{"formula": "(AtH4)2Mg3(HPO4)4·8H2O", "sg": "P-1", "xc": "ML-r²SCAN+rVV10", "hole mass [m₀]": 17.0}
{"formula": "AgInSnO4", "sg": "I-4", "xc": "ML-r²SCAN+rVV10", "hole mass [m₀]": 3.7}
{"formula": "Be2AlSbTe2", "sg": "P63mc", "xc": "ML-r²SCAN+rVV10", "hole mass [m₀]": 0.43}
{"formula": "SrSn5Br12", "sg": "C2/m", "xc": "ML-r²SCAN+rVV10", "hole mass [m₀]": 2.07}